Surrogate-model predictions

Q: What does ML-predicted r2SCAN+rVV10 give for a CdTe (100) [F4̄3m]/SrS (100) [Fm3̄m] stack?
A: The ideal work of separation (W_sep) is 0.43 J m-2.

Q: What does ML-predicted r2SCAN+rVV10 give for P4/mmm FePt(101) on P42/mnm MgF2(101) (remark: this method failed a lab check: work of separation)?
A: The ideal work of separation (W_sep) is 1.12 J m-2.

Task: estimate the ML-predicted r2SCAN+rVV10 result for a TiGe₂ (111) [Fddd]/Mo₅Si₃ (100) [I4/mcm] stack.
Answer: ideal work of separation (W_sep) 3.56 J m-2

Q: What does ML-predicted r2SCAN+rVV10 give for an IrSi (011) [Pnma]/SrCl₂ (111) [Fm3̄m] stack (remark: this method failed a lab check: work of separation)?
A: The ideal work of separation (W_sep) is 0.35 J m-2.

Task: estimate the ML-predicted r2SCAN+rVV10 result for a K₃As (0001) [P6₃/mmc]/SiS₂ (100) [Ibam] stack.
Answer: ideal work of separation (W_sep) 0.24 J m-2

Q: What does ML-predicted r2SCAN+rVV10 give for MgGa₂O₄ (001) (spinel type) covered by La (001) (remark: this method failed a lab check: a work of adhesion's change between two substrates)?
A: The separation work is 1.53 J m-2.

Task: estimate the ML-predicted r2SCAN+rVV10 result for Pm-3m HoRh(110) on Im-3m Fe(100).
Answer: ideal work of separation (W_sep) 3.35 J m-2

Task: estimate the ML-predicted r2SCAN+rVV10 result for an YVO₄ (100) [I4₁/amd]/ZnF₂ (100) [P4₂/mnm] stack.
Answer: ideal work of separation (W_sep) 0.73 J m-2

Q: What does ML-predicted r2SCAN+rVV10 give for an InP (100) [F4̄3m]/VFeSb (110) [F4̄3m] stack?
A: The ideal work of separation (W_sep) is 2.58 J m-2.

Q: What does ML-predicted r2SCAN+rVV10 give for a Rh (110) [Fm3̄m]/Mo₂C (010) [Pbcn] stack?
A: The ideal work of separation (W_sep) is 4.95 J m-2.

Task: estimate the ML-predicted r2SCAN+rVV10 result for P63/mmc Nb2GaC(0001) on Fm-3m AgBr(110) (remark: this method failed a lab check: work of separation).
Answer: ideal work of separation (W_sep) 2.21 J m-2

Task: estimate the ML-predicted r2SCAN+rVV10 result for a Rb₂Se (111) [Fm3̄m]/Mg₂PN₃ (100) [Cmc2₁] stack.
Answer: ideal work of separation (W_sep) 0.38 J m-2

Task: estimate the ML-predicted r2SCAN+rVV10 result for an YPd₃ (111) [Pm3̄m]/RuAl (100) [Pm3̄m] stack.
Answer: ideal work of separation (W_sep) 3.72 J m-2

Q: What does ML-predicted r2SCAN+rVV10 give for a CoAl (110) [Pm3̄m]/In₂O₃ (110) [Ia3̄] stack (remark: this method failed a lab check: work of separation)?
A: The ideal work of separation (W_sep) is 2.25 J m-2.

Q: What does ML-predicted r2SCAN+rVV10 give for a PdCu₃ (100) [Pm3̄m]/Th (110) [Fm3̄m] stack?
A: The ideal work of separation (W_sep) is 3.23 J m-2.

Task: estimate the ML-predicted r2SCAN+rVV10 result for a Ta₅B₆ (010) [Cmmm]/Zr₂Si (001) [I4/mcm] stack.
Answer: ideal work of separation (W_sep) 4.71 J m-2